Estimates from a network trained on simulations for materials that may not exist (not calculations)

a-Bi-Nb-Zr-O (cation ratio Bi:Nb:Zr = 46:29:25) by ML-r2SCAN with HSE06's shift (remark: a learned potential made the glass; this method failed a lab check) -> estimated optical band gap (Tauc) 3.7 eV
a-Zn-Si-P-O (cation ratio Zn:Si:P = 49:27:24) by ML-r2SCAN with HSE06's shift (remark: a learned potential made the glass; this method failed a lab check) -> estimated optical band gap (Tauc) 4.6 eV
amorphous niobium-antimony-tellurium-selenium (35 at.% Nb, 14 at.% Sb, 13 at.% Te and 38 at.% Se) by ML-r2SCAN with HSE06's shift (remark: a learned potential made the glass; this method failed a lab check) -> estimated optical band gap (Tauc) 1.6 eV
a-Ta-Ga-Ba-Ge-O (cation ratio Ta:Ga:Ba:Ge = 51:27:11:11) by ML-r2SCAN with HSE06's shift (remark: a learned potential made the glass; this method failed a lab check) -> estimated optical band gap (Tauc) 4.9 eV
a-Si₂₅.₁Al₁₀.₈O₅₉.₆N₄.₅ by ML-r2SCAN with HSE06's shift (remark: a learned potential made the glass; this method failed a lab check) -> estimated optical band gap (Tauc) 6.3 eV
amorphous Ge3Te81Si16 by ML-r2SCAN with HSE06's shift (remark: a learned potential made the glass; this method failed a lab check) -> estimated optical band gap (Tauc) 0.7 eV
amorphous Hf67Al17Ti16 oxide by ML-r2SCAN with HSE06's shift (remark: a learned potential made the glass; this method failed a lab check) -> estimated optical band gap (Tauc) 4.3 eV
a-Si₂₄.₆Al₁₁.₉Y₃.₂O₃₇.₄N₂₂.₉ by ML-r2SCAN with HSE06's shift (remark: a learned potential made the glass; this method failed a lab check) -> estimated optical band gap (Tauc) 5.1 eV
a-W₂₆.₉Na₄.₄O₄₀.₆N₂₈.₂ by ML-r2SCAN with HSE06's shift (remark: a learned potential made the glass; this method failed a lab check) -> estimated optical band gap (Tauc) 3.1 eV
a-Si-Ta-O (cation ratio Si:Ta = 55:45) by ML-r2SCAN with HSE06's shift (remark: a learned potential made the glass; this method failed a lab check) -> estimated optical band gap (Tauc) 5.1 eV
amorphous Al77Ti14B9 oxynitride with 45% N by ML-r2SCAN with HSE06's shift (remark: a learned potential made the glass; this method failed a lab check) -> estimated optical band gap (Tauc) 3.6 eV
amorphous Ni88Zr12 oxide by ML-r2SCAN with HSE06's shift (remark: a learned potential made the glass; this method failed a lab check) -> estimated optical band gap (Tauc) 4.1 eV
amorphous Si19Ge13Se43Te25 by ML-r2SCAN with HSE06's shift (remark: a learned potential made the glass; this method failed a lab check) -> estimated optical band gap (Tauc) 1.2 eV
a-(Si₀.₇Ge₀.₁₈Te₀.₁₂)O₂ by ML-r2SCAN with HSE06's shift (remark: a learned potential made the glass; this method failed a lab check) -> estimated optical band gap (Tauc) 5.1 eV
amorphous indium-yttrium-tellurium (65 at.% In, 3 at.% Y and 32 at.% Te) by ML-r2SCAN with HSE06's shift (remark: a learned potential made the glass; this method failed a lab check) -> estimated optical band gap (Tauc) 0.5 eV
a-(Si₀.₇₁Zr₀.₂₉)O₂ by ML-r2SCAN with HSE06's shift (remark: a learned potential made the glass; this method failed a lab check) -> estimated optical band gap (Tauc) 5.9 eV